Estimated by a model fitted to DFT

Ag(001) on ZrO2(111) (baddeleyite structure) was studied in ML-predicted r2SCAN+rVV10 (remark: this method failed a lab check: a work of adhesion's change between two substrates), where its interface separation energy equals 0.69 J m-2.
Fm-3m Ca(111) on Pm-3m Ca3BiN(110) was studied in ML-predicted r2SCAN+rVV10 (remark: this method failed a lab check: work of separation), where its work of separation per unit area equals 0.88 J m-2.
Within ML-predicted r2SCAN+rVV10, NdAlO<sub>3</sub>(0001) (R-3c) with a Rh(111) (Fm-3m) overlayer (remark: this method failed a lab check: work of separation) is found to have a work of separation per unit area of 1.36 J m-2.
AlAs(110) (F-43m) with a Tb<sub>2</sub>O<sub>2</sub>Te(103) (I4/mmm) overlayer was studied in ML-predicted r2SCAN+rVV10, where its work of separation per unit area equals 0.91 J m-2.
Within ML-predicted r2SCAN+rVV10, Ba<sub>2</sub>CaWO<sub>6</sub>(110) (I4/m) with a Rh<sub>2</sub>P(100) (Fm-3m) overlayer (remark: this method failed a lab check: work of separation) is found to have a work of separation per unit area of 1.74 J m-2.
Within ML-predicted r2SCAN+rVV10, Xe(111) (Fm-3m) with a MoSe<sub>2</sub>(0001) (P6<sub>3</sub>/mmc) overlayer is found to have a work of separation per unit area of 0.16 J m-2.
TaC(100) (Fm-3m) with a Ta<sub>2</sub>Si(101) (I4/mcm) overlayer was studied in ML-predicted r2SCAN+rVV10, where its work of separation per unit area equals 3.4 J m-2.
Within ML-predicted r2SCAN+rVV10, P6/mmm YB2(10-11) on P63/mmc Nb2GaC(0001) is found to have a work of separation per unit area of 3.74 J m-2.